ordered Sc2Te2.25Se0.75 (No. 12) | ML-r2SCAN and r2SCAN+rVV10 | static relative permittivity: 24
PaHf2Rb3F16 (No. 2) | ML-HSE06 | estimated E_gap: 6.6 eV
Sr3Ga2P4 (C2/c), Ga on P's site | ML-DD-RSH-CAM (remark: further charges may be stable) | (0/+) defect level above the top of the valence band: 0.4 eV
bcc calcium, dilute Fe dopant | ML-r2SCAN | ΔH_sol (elemental solute reference): 1.3 eV
HgCs2SiSe4 (No. 70) | ML-r2SCAN | hole effective mass: 2.0 m_0
Au8Ir (No. 139) | ML-r2SCAN | compression modulus: 168 GPa
SiGe (90.625% Ge)/In0.625Ga0.375As0.125P0.875 interface grown on Ge(001) | ML-HSE06 + spin-orbit coupling (remark: this method failed a lab check) | ΔEc (In0.625Ga0.375As0.125P0.875 relative to Si0.09375Ge0.90625): 0.0 eV
Ag2TeO3 (P21/c), (102) surface | ML-r2SCAN+rVV10 | ionisation energy: 5.3 eV
CaSiO3 (calcium metasilicate) (No. 74) | ML-r2SCAN | αV/3 at 300 K: 9 10⁻⁶/K
Rb2SCl4 (P4/mmm) | ML-r2SCAN | high-frequency dielectric constant ε∞ (r2SCAN): 2.7
NbAs(103) with a Dy(10-10) overlayer | ML-r2SCAN+rVV10 (remark: this method failed a lab check) | interface separation energy: 3.1 J/m^2
Ni5Zn4 (No. 139) | ML-r2SCAN | estimated E_gap: 0.0 eV
monolayer MoSSe (Se side down) on PdTe2 | ML-r2SCAN+rVV10 with HSE06 band edges (remark: this method failed a lab check) | Schottky barrier height for electrons: 1.1 eV
amorphous Ge21As45Te34 | ML-r2SCAN+D3 (remark: a learned potential made the glass) | formation energy: 0.1 eV/atom
ScAsS3 (Pnma), Sn on As's site | ML-HSE06 (remark: further charges may be stable) | (0/+) defect level above the top of the valence band: 0.4 eV
La(111)/Si-terminated RuSi(111) | ML-r2SCAN+rVV10 (remark: this method failed a lab check) | work of interfacial separation per unit area: 3.2 J/m^2